Within ML-r²SCAN+rVV10, a Ge2TeI2(0001) slab (R-3m, #166) is found to have a specific surface energy of 0.1 J/m².
Within ML-DFT (r2SCAN), a Hf2W2N3(1 -1 0) slab (P-1, #2) is found to have a specific surface energy of 1.9 J/m².
AlGaAs2(001) covered by HfRh3 was studied in ML-DFT (r2SCAN), where its specific interfacial energy equals 0.4 J/m².
Within ML-DFT (r2SCAN), Ca3Ta2In3Cu11Au3 (I4mm, #107) is found to have a plasma frequency of 3.4 eV.
Within ML-r²SCAN+rVV10, Rb15Na4Al2Ag5P10 (P6_3/mmc, #194) is found to have a bulk modulus K of 24 GPa.
Within ML-DFT (r2SCAN), amorphous 69.5In2O3–21Ga2O3–9.5ZnO (mol%) (remark: a learned potential made the glass) is found to have an εs of 15.
Within ML-r²SCAN+rVV10 with HSE06 band edges, a NbRu(110) [P4/mmm] contact on GeAsSe(001) [Pnna], fit 2 (remark: this method failed a lab check) is found to have an n-type barrier height of 1.3 eV.
CuC10N2H6Cl4Br2 (P-1, #2) was studied in ML-r²SCAN+rVV10, where its mh* equals 11 m0.
Within ML-DFT (r2SCAN), amorphous 42.9Al2O3–47.1SiO2–10ZrO2 (mol%) (remark: a learned potential made the glass) is found to have a formation energy E_f of -3.1 eV atom⁻¹.
Within ML-DFT (r2SCAN), a neutral nitrogen monovacancy in Li2MgHfZrN4 (P2_1/m, #11) (N-rich) is found to have an E_f of 4.0 eV.
Within ML-r²SCAN+rVV10 with HSE06 band edges, monolayer WS2 on Os(0001) (remark: this method failed a lab check) is found to have an n-type barrier height of 0.7 eV.
LuNiAl (Pnma, #62) was studied in ML-DFT-PBEsol, where its modulus of rigidity (G) equals 41 GPa.
Within ML-DFT (r2SCAN), Rb3Ta3Mo3W2Se3S13 (P-1, #2) (temperature: 300) is found to have an average LTC at 300 K excluding isotope scattering, from r2SCAN Boltzmann transport calculations of 4 W m⁻¹ K⁻¹.
BaInAg2Sb4As (Cmc2_1, #36) was studied in ML-DFT (r2SCAN), where its intraband plasma energy at the r2SCAN level equals 1.6 eV.
a Zr5Co3C(11-22) slab (P6_3/mcm, #193) was studied in ML-DFT (r2SCAN), where its H adsorption energy (r2SCAN) equals -1.1 eV.
Within ML-r²SCAN+rVV10, C4H8AgN3S (P2_1/m, #11) is found to have an average electron effective mass of 2.1 m0.